# Estimates from a network trained on simulations for materials that may not exist

compound	method	remark	threshold shift [V]
amorphous SiO2/HfO2 with an oxide layer of 75% Zr and 25% Ba	ML-r2SCAN meta-GGA	a learned potential made the glass; this method failed a lab check; the HfO2 is largely crystalline	-0.530
stack with a mixed oxide of polonium (50%) and yttrium (50%) between amorphous SiO<sub>2</sub> and amorphous HfO<sub>2</sub>	ML-r2SCAN meta-GGA	a learned potential made the glass; this method failed a lab check; the HfO2 is largely crystalline	-0.736
stack with a mixed oxide of boron (50%) and tantalum (50%) between amorphous SiO<sub>2</sub> and amorphous HfO<sub>2</sub>	ML-r2SCAN meta-GGA	a learned potential made the glass; this method failed a lab check; the HfO2 is largely crystalline	-0.218
stack with a mixed oxide of tin (75%) and lead (25%) between amorphous SiO<sub>2</sub> and amorphous HfO<sub>2</sub>	ML-r2SCAN meta-GGA	a learned potential made the glass; this method failed a lab check; the HfO2 is largely crystalline	-0.276
stack with a mixed oxide of rubidium (75%) and lanthanum (25%) between amorphous SiO<sub>2</sub> and amorphous HfO<sub>2</sub>	ML-r2SCAN meta-GGA	a learned potential made the glass; this method failed a lab check; the HfO2 is largely crystalline	-1.813
amorphous SiO2/HfO2 with an oxide layer of 75% Sc and 25% V	ML-r2SCAN meta-GGA	a learned potential made the glass; this method failed a lab check; the HfO2 is largely crystalline	-0.151
stack with a mixed oxide of boron (50%) and germanium (50%) between amorphous SiO<sub>2</sub> and amorphous HfO<sub>2</sub>	ML-r2SCAN meta-GGA	a learned potential made the glass; this method failed a lab check; the HfO2 is largely crystalline	-0.146
amorphous SiO2/HfO2 with an oxide layer of 75% Dy and 25% B	ML-r2SCAN meta-GGA	a learned potential made the glass; this method failed a lab check; the HfO2 is largely crystalline	-0.310
stack with a mixed oxide of uranium (75%) and polonium (25%) between amorphous SiO<sub>2</sub> and amorphous HfO<sub>2</sub>	ML-r2SCAN meta-GGA	a learned potential made the glass; this method failed a lab check; the HfO2 is largely crystalline	-0.518
stack with a mixed oxide of strontium (75%) and gallium (25%) between amorphous SiO<sub>2</sub> and amorphous HfO<sub>2</sub>	ML-r2SCAN meta-GGA	a learned potential made the glass; this method failed a lab check; the HfO2 is largely crystalline	-0.889
stack with a mixed oxide of titanium (75%) and holmium (25%) between amorphous SiO<sub>2</sub> and amorphous HfO<sub>2</sub>	ML-r2SCAN meta-GGA	a learned potential made the glass; this method failed a lab check; the HfO2 is largely crystalline	-0.111
stack with a mixed oxide of tantalum (75%) and aluminum (25%) between amorphous SiO<sub>2</sub> and amorphous HfO<sub>2</sub>	ML-r2SCAN meta-GGA	a learned potential made the glass; this method failed a lab check; the HfO2 is largely crystalline	-0.032